amorphous Si88Ta12 oxynitride with 40% N
functional: an ML model of a learned potential
density ρ: 3.38 g/cm3

Al3BC3 (R3c)
functional: ML-DFT-r2SCAN
E_form: -0.13 eV/atom